ScIn₂GaS₆ in C2/c by ML-HSE06 -> predicted band gap 2.4 eV
Mn₂ZrTaO₈ in Cmmm by ML-HSE06 -> predicted band gap 0.0 eV
Sr₅Ta₆Rh₈O₈ in Pnma by ML-HSE06 -> predicted band gap 0.0 eV
GeBrF in Pna2₁ by ML-DD-r2SCANH with spin-orbit coupling -> predicted band gap 5.3 eV
SnZrGe₂NbP₇ in Cmm2 by ML-HSE06 -> predicted band gap 0.0 eV
Sn₁₆SbAs₇Au₈ in R3̄m by ML-HSE06 -> predicted band gap 0.0 eV
Ca₆Y₂Al₄O₁₅ in C2 by ML-HSE06 -> predicted band gap 5.8 eV
Ba₃Co₃Sn₂Te₁₂As₃ in I4̄2m by ML-HSE06 -> predicted band gap 0.8 eV
Sc₆O₅F₈ in C222 by ML-HSE06 -> predicted band gap 6.2 eV
Ca₆Mg₂Al₆Ag in P3̄m1 by ML-HSE06 -> predicted band gap 0.0 eV
SnVO₃F in Cc by ML-HSE06 -> predicted band gap 2.4 eV
Mn15TeO48Br16 in Pm by ML-HSE06+D3 -> predicted band gap 0.7 eV